Surrogate-model predictions

crystal, space group, system, functional, remark, (-/2-) CTL below the CBM [eV]
monoclinic HfO₂, P2₁/c, In–Mn defect pair (In_Hf–Mnᵢ), ML-HSE06, shallow levels aren't counted, 1.02